Machine-learning estimates for known or invented materials.

Calculations on amorphous Ta65Lu24Al11 oxide with ML-r2SCAN with HSE06's shift (remark: a learned potential made the glass; this method failed a lab check) yield a predicted optical band gap (Tauc) of 4.82 eV.
Calculations on EuNa<sub>4</sub>Si<sub>2</sub>Se<sub>6</sub> (C2, #5) with ML-HSE06 yield a predicted VBM–CBM gap of 2.54 eV.
With ML-r2SCAN+rVV10, we obtain for osmium(0001) bonded to B-terminated magnesium diboride (0001) (remark: this method failed a lab check) an interfacial work of separation of 5.58 J m⁻².
Calculations on WC<sub>2</sub>O<sub>4</sub>·2H<sub>2</sub>O (C2/c, #15) with ML-HSE06 yield an electronic dielectric constant of 2.91.
With an ML model of a dielectric-dependent hybrid+SOC, we obtain for the β-(In<sub>x</sub>Ga<sub>1−x</sub>)<sub>2</sub>O<sub>3</sub> (x = 0.125)/β-(Al<sub>x</sub>In<sub>1−x</sub>)<sub>2</sub>O<sub>3</sub> (x = 0.75) heterojunction on β-Al<sub>0.75</sub>Ga<sub>1.25</sub>O<sub>3</sub>(001) (remark: this method failed a lab check) a valence band step from β-Al<sub>1.5</sub>In<sub>0.5</sub>O<sub>3</sub> to β-In<sub>0.25</sub>Ga<sub>1.75</sub>O<sub>3</sub> of 0.25 eV.
Calculations on MoNi<sub>5</sub>Co<sub>7</sub>Zr<sub>3</sub>P (Pnma, #62) with ML-r2SCAN yield a plasma frequency ω<sub>p</sub> of 1.76 eV.
Calculations on dilute-limit Mn incorporation in titanium (P6<sub>3</sub>/mmc, #194) with ML-r2SCAN yield a solution energy relative to the elemental solute of 0.12 eV.
Calculations on amorphous As71Sr29 oxide with ML-r2SCAN (remark: a learned potential made the glass) yield a predicted bandgap with tail states of 3.31 eV.
With ML-r2SCAN, we obtain for intermetallic Ca<sub>7</sub>ScIr<sub>8</sub>(310) surface (Pm-3m, #221) an electron work function of 2.91 eV.
With ML-HSE06, we obtain for Cs<sub>2</sub>PbHfSe<sub>4</sub> (cesium lead hafnium selenide) (C2/c, #15) a predicted VBM–CBM gap of 2.70 eV.
With ML-r2SCAN+rVV10, we obtain for the (001) surface of GaC5 (Cmmm) an electron work function of 4.19 eV.
Calculations on a-SiO<sub>2</sub>/a-HfO<sub>2</sub> (oxide layer: 75% Bi + 25% Ge) with ML-r2SCAN (remark: a learned potential made the glass; this method failed a lab check; the HfO2 is largely crystalline) yield a threshold voltage shift of -0.615 V.
Calculations on ZnBa<sub>3</sub>Te<sub>21</sub>P<sub>38</sub> (R-3, #148) with ML-HSE06 yield a predicted VBM–CBM gap of 1.20 eV.
With ML-r2SCAN+rVV10 with HSE06 band edges, we obtain for I4/mcm Ta5Si3(110) on Cmce LaOS(111) (remark: this method failed a lab check) an electron Schottky barrier of 1.28 eV.
Calculations on intermetallic Y<sub>4</sub>Zn<sub>6</sub>Pd<sub>3</sub>Pt<sub>4</sub> (Pmmm, #47) with ML-r2SCAN yield a plasma frequency ω<sub>p</sub> of 3.95 eV.
With ML-HSE06+SOC, we obtain for the In<sub>x</sub>Al<sub>1−x</sub>As (x = 0.1875)/Si<sub>1−x</sub>Ge<sub>x</sub> (x = 0.65625) heterojunction on Si(001) (remark: this method failed a lab check) a conduction band step from In<sub>0.1875</sub>Al<sub>0.8125</sub>As to Si<sub>0.34375</sub>Ge<sub>0.65625</sub> of 0.08 eV.
With ML-HSE06+SOC, we obtain for the In<sub>x</sub>Ga<sub>1−x</sub>As (x = 0.9375)/Al<sub>0.375</sub>Ga<sub>0.625</sub>As<sub>0.0625</sub>P<sub>0.9375</sub> heterojunction on In<sub>0.625</sub>Al<sub>0.375</sub>As(001) (remark: this method failed a lab check) a conduction band step from In<sub>0.9375</sub>Ga<sub>0.0625</sub>As to Al<sub>0.375</sub>Ga<sub>0.625</sub>As<sub>0.0625</sub>P<sub>0.9375</sub> of 0.55 eV.
Calculations on F-43m CdSe(110) on C2/m B2O3(100) with ML-r2SCAN+rVV10 (remark: this method failed a lab check) yield an interfacial work of separation of 0.20 J m⁻².
Calculations on InGaAs<sub>2</sub>(100) (P-4m2) [zincblende (110)]/VFeSb(110) (F-43m) with ML-r2SCAN+rVV10 (remark: this method failed a lab check) yield an interfacial work of separation of 2.43 J m⁻².
With ML-r2SCAN, we obtain for Fe<sub>3</sub>Co<sub>2</sub>NiSi<sub>2</sub> (iron cobalt nickel silicide) (P4<sub>2</sub>/mcm, #132) a formation energy from the elements of -0.33 eV per atom.
With ML-r2SCAN+rVV10, we obtain for P-3m1 MgBr2(0001) on Pm-3m VRh3(110) (remark: this method failed a lab check) an interfacial work of separation of 0.64 J m⁻².
Calculations on Ga<sub>2</sub>PtCr<sub>3</sub>W<sub>4</sub>N<sub>4</sub> (P-6m2, #187) with ML-PBEsol yield a bulk elastic modulus of 274 GPa.
Calculations on Si<sub>0.85</sub>Sr<sub>0.15</sub>O<sub>x</sub>N<sub>y</sub> glass (N/(N+O) = 0.29) with ML-r2SCAN (remark: a learned potential made the glass) yield a predicted bandgap with tail states of 3.49 eV.
With ML-r2SCAN on a learned potential's paths, we obtain for Cu migration by the vacancy mechanism in CuCo5Te8 (R-3m) (path: the easiest) an E<sub>m</sub> of 1.28 eV.